Approximate values from a learned model for possibly hypothetical materials (not simulated directly):

ML-r2SCAN+rVV10 run on amorphous Zn₀.₄₁Ta₀.₃₂Te₀.₂₇O₁.₇₅ (remark: a learned potential made the glass) finished: Young's modulus = 71 GPa
ML-r2SCAN+rVV10 run on amorphous B₀.₅₄Si₀.₃₇Bi₀.₀₉O₁.₆₈₅ (remark: a learned potential made the glass) finished: Young's modulus = 36.7 GPa
ML-r2SCAN+rVV10 run on amorphous Ge₀.₂₉As₀.₅₂Te₀.₁₉ (remark: a learned potential made the glass) finished: Young's modulus = 34.3 GPa
ML-r2SCAN+rVV10 run on amorphous Ge₀.₁Si₀.₃₁Te₀.₀₉S₀.₅ (remark: a learned potential made the glass) finished: Young's modulus = 17.3 GPa
ML-r2SCAN+rVV10 run on amorphous Si69B22P9 oxide (remark: a learned potential made the glass) finished: Young's modulus = 52.0 GPa
ML-r2SCAN+rVV10 run on amorphous Si₀.₆₄Al₀.₂₆B₀.₀₅P₀.₀₅O₁.₈₇ (remark: a learned potential made the glass) finished: Young's modulus = 70 GPa
ML-r2SCAN+rVV10 run on amorphous Al71Ta14Sc9Zr6 oxide (remark: a learned potential made the glass) finished: Young's modulus = 145 GPa
ML-r2SCAN+rVV10 run on amorphous Co₀.₄₉Nb₀.₂₄O₀.₀₈H₀.₁₉ (ρ = 2.606 g/cm³) (remark: a learned potential made the glass) finished: Young's modulus = 210 GPa
ML-r2SCAN+rVV10 run on amorphous Ti₀.₁Si₀.₃₅Se₀.₅₅ (remark: a learned potential made the glass) finished: Young's modulus = 24.7 GPa
ML-r2SCAN+rVV10 run on amorphous In37Sb20Se26Te17 (remark: a learned potential made the glass) finished: Young's modulus = 32.3 GPa
ML-r2SCAN+rVV10 run on amorphous Sn₀.₄₇Si₀.₁₃Te₀.₄ (remark: a learned potential made the glass) finished: Young's modulus = 29.9 GPa
ML-r2SCAN meta-GGA run on amorphous Zr₀.₆₇Mo₀.₁₇Ni₀.₀₈P₀.₀₈ (remark: a learned potential made the glass; the modulus is about 15% above a fully relaxed glass's) finished: Young's modulus = 90 GPa